Estimates from a network trained on simulations for real and hypothetical materials:

Calculations on the S_As defect in Ag1 As1 Ga2 S2 (I4̄m2, No. 119) (in the growth environment that most promotes this defect) with ML-r²SCAN+rVV10 with HSE06 band edges (remark: further charges may be stable) yield a formation energy with Fermi level at valence band top (charge +1) of -0.35 eV.
With ML-r²SCAN, we obtain for Fe1 In5 Ni4 (P4/mmm, No. 123) a transverse sound speed of 2.23 km/s.
With ML-r²SCAN, we obtain for H1 O4 Rb1 S1 (P2₁/m, No. 11) an estimated least direct gap slope with log volume of -4.15 eV.
With ML-r²SCAN+U, we obtain for O40 Sm7 Sn23 (C2, No. 5) a density of 6.52 g/cm³.